Properties predicted by machine learning (not first-principles results).

Crystal	Symmetry	Functional	Bulk modulus [GPa]
Ce2Rh3Si5	No. 72	ML-r2SCAN meta-GGA	145
TiCdGa3As9	No. 4	ML-r2SCAN meta-GGA	63
InGaP4Pd16	No. 63	ML-r2SCAN meta-GGA	169
BaTa2O6 (barium metatantalate)	No. 60	ML-r2SCAN meta-GGA	105